Estimates from a network trained on simulations for materials that may not exist (not first-principles results)

Mg2MnNi9 (space group P4/mmm, no. 123) | ML-r2SCAN meta-GGA | E_form -0.09 eV atom⁻¹
K7Ta7Cu5O18F8 (space group P3121, no. 152) | ML-r2SCAN meta-GGA | E_form -2.66 eV atom⁻¹
VWCrMn (space group F-43m, no. 216) | ML-r2SCAN meta-GGA | E_form 0.06 eV atom⁻¹
Ag2GaSeO2 (space group Cmc21, no. 36) | ML-HSE06+D3 | E_form -0.67 eV atom⁻¹
ZnAl5Si (space group R3m, no. 160) | ML-r2SCAN meta-GGA | E_form 0.11 eV atom⁻¹
CaSc4InC3 (space group I4mm, no. 107) | ML-r2SCAN meta-GGA | E_form -0.52 eV atom⁻¹
Al4V12Ga2O39 (space group P21/c) | ML-r2SCAN meta-GGA | E_form -2.61 eV atom⁻¹
Ca2(BO3)(AsO3) (space group Fdd2, no. 43) | ML-r²SCAN+rVV10 | E_form -2.69 eV atom⁻¹